Estimated by a model fitted to DFT

Within estimated HSE06, Si on O's site next to interstitial H in rutile TiO2 (remark: shallow levels aren't counted) is found to have a 0/-1 ionization level above the VBM of 3.25 eV.
A nearest-neighbor pair of substitutional O on the N sublattice and La replacing a Si atom in sinoite (Si2N2O) was studied in ML-predicted HSE06, where its binding energy with pair and constituents neutral equals 5.56 eV.
Ag substituting for Ga next to Ti in place of one Ga atom in β-Ga2O3 was studied in estimated HSE06, where its energy lowering upon pairing, Ag_Ga(0) + Ti_Ga(+1) → Ag_Ga–Ti_Ga(+1) equals 0.29 eV.
Within estimated HSE06, a Ca_Al substitution next to Re substituting for Al in wurtzite AlN [P63mc] is found to have a binding energy for E_F pinned at mid-gap of 0.73 eV.